Estimated by a model fitted to DFT

Task: estimate the ML-estimated r²SCAN+rVV10 result for Co2MnGe (100) [Fm-3m] deposited on SrMg (100) [Pm-3m].
Answer: ideal work of separation 3.19 J/m^2

Task: estimate the ML-estimated r²SCAN+rVV10 result for the C-terminated antiperovskite-type Ti3AlC (111)/TiN (001) interface (remark: this method has passed no lab check, and failed one on pairs that react).
Answer: ideal work of separation 2.4 J/m^2

Task: estimate the ML-estimated r²SCAN+rVV10 result for HoHg (110) [Pm-3m] deposited on GeO2 (100) [P4_2/mnm] (remark: this method failed a lab check: work of separation).
Answer: ideal work of separation 2.86 J/m^2

Q: What does ML-estimated r²SCAN+rVV10 give for ZrC (100) [Fm-3m] deposited on AgGaS2 (101) [I-42d] (remark: this method failed a lab check: work of separation)?
A: The ideal work of separation is 1.13 J/m^2.

Q: What does ML-estimated r²SCAN+rVV10 give for Cmcm NbB(111) on Pnma Pt2Ge3(100)?
A: The ideal work of separation is 3.4 J/m^2.

Q: What does ML-estimated r²SCAN+rVV10 give for YPt2 (111) [Fd-3m] deposited on Gd2BiO2 (001) [I4/mmm]?
A: The ideal work of separation is 3.01 J/m^2.

Task: estimate the ML-estimated r²SCAN+rVV10 result for CuS2 (110) [Pa-3] deposited on Pd4Se (100) [P-42_1c].
Answer: ideal work of separation 2.48 J/m^2

Task: estimate the ML-estimated r²SCAN+rVV10 result for Ni3Sn4 (100) [C2/m] deposited on La2O2S (01-11) [P-3m1] (remark: this method failed a lab check: work of separation).
Answer: ideal work of separation 1.42 J/m^2